formula & space group & case & method & remark & result \\
\hline
Ca0.5Pb0.5TiO3/YScO3 on BaHf0.75Ti0.25O3(001) & - & - & an ML model of a dielectric-dependent hybrid with spin–orbit coupling & this method failed a lab check & conduction band lineup (YScO$_{3}$ measured from Ca$_{0.5}$Pb$_{0.5}$TiO$_{3}$) 2.82 eV \\
Ti$_{0.9}$B$_{0.1}$O$_{1.95}$/Ge heterojunction & - & - & ML-r2SCAN with hybrid band edges & a learned potential made the glass; this method failed a lab check & conduction band offset (Ti$_{0.9}$B$_{0.1}$O$_{1.95}$ minus Ge) 1.14 eV \\
melt-quenched amorphous boron silicon aluminum oxynitride (B$_{0.36}$Si$_{0.33}$Al$_{0.31}$O$_{1.405}$N$_{0.174}$) & - & - & ML-r2SCAN+rVV10 & a learned potential made the glass & formation energy -2.63 eV atom⁻¹ \\
LiCuIn2Te4 & I-42m & - & ML-r2SCAN & - & electronic contribution to the dielectric constant from r2SCAN 8.9 \\
monolayer GaTe on Nb(100) & - & - & ML-r2SCAN+rVV10 with HSE06 band edges & this method failed a lab check & electron barrier height 1.19 eV \\
Ir$_{2}$P/GaAs (001) Schottky junction & - & - & ML-r2SCAN & - & interfacial energy per unit area (γ$_{int}$) 0.94 J/m² \\
triclinic La$_{2}$W$_{19}$O$_{57}$ & P$\bar{1}$ & - & ML-r2SCAN & - & bulk modulus B 126 GPa \\
Y2Co4PtGe3 & P-4m2 & - & ML-r2SCAN & - & plasma frequency 2.54 eV \\
KNi2Sb2 & I4/mmm & (001) surface & ML-r2SCAN+rVV10 & - & work function Φ 1.67 eV \\
ZrSnO4 & I41md & interstitial Sn, in the growth that favours it most & ML-r2SCAN with HSE06 band edges & further charges may be stable & defect formation energy with E$_{F}$ halfway between the VBM and CBM 0.30 eV \\
melt-quenched amorphous La$_{0.36}$Hf$_{0.35}$Ti$_{0.15}$Al$_{0.14}$O$_{x}$ & - & - & ML-r2SCAN+rVV10 & a learned potential made the glass & formation energy -3.64 eV atom⁻¹ \\
C49 ZrSi$_{2}$ (010)/cubic Rb$_{2}$S (110) interface & - & - & ML-r2SCAN+rVV10 with HSE06 band edges & this method failed a lab check & electron barrier height 0.53 eV \\